Estimates, from a fitted model

Table. ML-estimated melting point [K].
thionyl difluoride: 164
CeZnCo: 1013
K3YI6 (potassium yttrium iodide): 877
KCaN: 1160
intermetallic In2Rh: 1220
intermetallic YCr2: 1570
TcHO4: 491
intermetallic YPdAu [P-62m, no. 189]: 1586
K3LaCl6 (potassium lanthanum chloride): 939
platinum monocarbide: 1492
Cs3GdBr6: 1006
intermetallic RbPt: 1045
SiS: 1183
SiP3 [Pnma]: 1033
LaGdFe2O6: 1958